| Crystal | Space group | Theory | Remark | Minimum lattice thermal conductivity κ_min [W m-1 K-1] |
|---|---|---|---|---|
| orthorhombic Ta3Mo | Cmmm, no. 65 | ML-r2SCAN | probably metallic, and in good metals electrons carry most of the heat | 0.704 |
| monoclinic Pr16Ga4CuBi | C2/m, no. 12 | ML-r2SCAN | probably metallic, and in good metals electrons carry most of the heat | 0.356 |
| orthorhombic PaOCl3 | Pnma, no. 62 | ML-r2SCAN+rVV10 | - | 0.393 |
| monoclinic Cs2KMg3F12 | C2/c, no. 15 | ML-r2SCAN+U | - | 0.797 |
| tetragonal NbV5Zn2 | I4/mmm, no. 139 | ML-r2SCAN | probably metallic, and in good metals electrons carry most of the heat | 1.12 |
| monoclinic GaAs2 | C2/c, no. 15 | ML-r2SCAN | - | 0.648 |
| tetragonal LiCa2V3InCu4 | I4mm, no. 107 | ML-r2SCAN | probably metallic, and in good metals electrons carry most of the heat | 0.781 |
| tetragonal CaRh2SiNi | P4/nmm, no. 129 | ML-r2SCAN | probably metallic, and in good metals electrons carry most of the heat | 1.01 |
| TiNbGe | I4/mmm | ML-r2SCAN | probably metallic, and in good metals electrons carry most of the heat | 0.98 |
| orthorhombic ordered Ta1.5Nb1.5SbC3 | Imm2, no. 44 | ML-r2SCAN | probably metallic, and in good metals electrons carry most of the heat | 1.12 |
| orthorhombic W3Mn | Immm, no. 71 | ML-r2SCAN | probably metallic, and in good metals electrons carry most of the heat | 0.95 |
| hexagonal Ca5Ni15B4 | P6_3/mmc, no. 194 | ML-r2SCAN | probably metallic, and in good metals electrons carry most of the heat | 1.27 |
| orthorhombic La14Zn28In7PdAu21 | Pmmm, no. 47 | ML-r2SCAN | probably metallic, and in good metals electrons carry most of the heat | 0.534 |
| monoclinic Sr2Pt6Sb | C2/m, no. 12 | ML-r2SCAN | probably metallic, and in good metals electrons carry most of the heat | 0.550 |
| triclinic KRbF | P1, no. 1 | ML-r2SCAN | probably metallic, and in good metals electrons carry most of the heat | 0.293 |
| Hg2RuO2 | I4/mmm | ML-r2SCAN | probably metallic, and in good metals electrons carry most of the heat | 0.422 |
| rhombohedral GeS2 | R-3m, no. 166 | ML-r2SCAN+rVV10 | - | 0.730 |
| rhombohedral Pr2CaPtO6 | R3, no. 146 | ML-r2SCAN | - | 0.99 |
| Ag4SnP10 | R3m | ML-r2SCAN | probably metallic, and in good metals electrons carry most of the heat | 0.793 |
| triclinic Ca2ScWO6 | P-1, no. 2 | ML-r2SCAN+U | - | 1.52 |
| monoclinic CeNbO4 | C2/c, no. 15 | ML-r2SCAN+U | - | 1.08 |
| La2Mg3In4 | Cmce | ML-r2SCAN | probably metallic, and in good metals electrons carry most of the heat | 0.529 |
| Ag2HgSiTeS3 | Cm | ML-r2SCAN | - | 0.441 |
| rhombohedral C12H24N3O12Sm | R3, no. 146 | ML-r2SCAN+rVV10 | - | 1.18 |
| hexagonal K7Fe3Si7Pt21Rh5 | P6/mmm, no. 191 | ML-r2SCAN | probably metallic, and in good metals electrons carry most of the heat | 0.649 |
| tetragonal TaNb4Cu4Si4 | I4/m, no. 87 | ML-r2SCAN | probably metallic, and in good metals electrons carry most of the heat | 1.31 |
| Sc3Hf2NbN6 | C2/m | ML-r2SCAN | probably metallic, and in good metals electrons carry most of the heat | 1.89 |
| orthorhombic CaMg3 | Cmme, no. 67 | ML-r2SCAN | probably metallic, and in good metals electrons carry most of the heat | 0.730 |
| monoclinic BaSb2F12 | C2, no. 5 | ML-r2SCAN+rVV10 | - | 0.543 |
| hexagonal Hf4PtAlN2 | P-6m2, no. 187 | ML-r2SCAN | probably metallic, and in good metals electrons carry most of the heat | 0.96 |
| La4SbN2Te | P2/m | ML-r2SCAN+rVV10 | probably metallic, and in good metals electrons carry most of the heat | 0.575 |
| monoclinic ordered RaSe0.25S0.75 | P2/c, no. 13 | ML-r2SCAN | - | 0.375 |